Approximate values from a learned model for real and hypothetical materials (not simulated directly).

scheelite-type CaZnF4(001) on top of cubic GaP(100) was studied in ML-r2SCAN+rVV10 (remark: this method failed a lab check), where its W_sep equals 0.92 J/m^2. Within ML-r2SCAN+rVV10, hexagonal Ta2GaC(0001) on top of bct In(110), coincidence cell 3 (remark: this method failed a lab check) is found to have a W_sep of 2.96 J/m^2. Within ML-r2SCAN+rVV10, Fd-3m ZrMo2(111) on P63/mmc Os(0001) (remark: this method failed a lab check) is found to have a W_sep of 5.86 J/m^2. monoclinic MoO2(10-1) on top of cubic GaAs(111)B was studied in ML-r2SCAN+rVV10 (remark: this method failed a lab check), where its W_sep equals 0.84 J/m^2. Within ML-r2SCAN+rVV10, cubic Nb3Sn(110) on top of cuprite Cu2O(110) (remark: this method failed a lab check) is found to have a W_sep of 4.49 J/m^2. F-43m ZnSe(110) on Pnma GdScO3(001) was studied in ML-r2SCAN+rVV10 (remark: this method failed a lab check), where its W_sep equals 1.34 J/m^2. Within ML-r2SCAN+rVV10, α-CaF2(111) on top of cubic InAs(110) (remark: this method failed a lab check) is found to have a W_sep of 0.33 J/m^2. Within ML-r2SCAN+rVV10, P63/mmc PtSn(10-11) on P213 ZrOS(100) (remark: this method failed a lab check) is found to have a W_sep of 1.79 J/m^2.